# Surrogate-model predictions for possibly hypothetical materials (not calculations)

| compound | symmetry | method | estimated band gap [eV] |
|---|---|---|---|
| tetragonal CaLi₄N₂ | I4₁/amd, no. 141 | ML-HSE06 | 2.09 |
| triclinic B₉GaH₁₈N₃P | P1, no. 1 | ML-HSE06 | 5.25 |
| triclinic niobium(II) iodide (NbI₂) | P1̄, no. 2 | ML-HSE06 | 1.17 |
| cubic F₆OsRb₂ | Fm3̄m, no. 225 | ML-HSE06 | 2.32 |
| tetragonal AlMg₃₀O₃₂Zr | P4/mmm, no. 123 | ML-HSE06 | 0.32 |
| hexagonal MnMoSe₄ | P6̄m2, no. 187 | ML-HSE06 | 0.53 |
| triclinic Al₂Cl₃GaNi₃S₆ | P1̄, no. 2 | ML-HSE06 | 2.67 |
| cubic AuCo₄Se₈ | F4̄3m, no. 216 | ML-HSE06 | 0.00 |
| monoclinic IrSn₃Y₃ | C2/m, no. 12 | ML-HSE06 | 0.00 |
| triclinic F₁₁MgTlZr₂ | P1̄, no. 2 | ML-HSE06 | 7.00 |
| monoclinic Ba₃CeCs₂Np₂S₆Se₉ | C2/m, no. 12 | ML-HSE06 | 1.34 |
| rhombohedral O₁₂Rb₂TiW₃ | R3̄m, no. 166 | ML-HSE06 | 3.74 |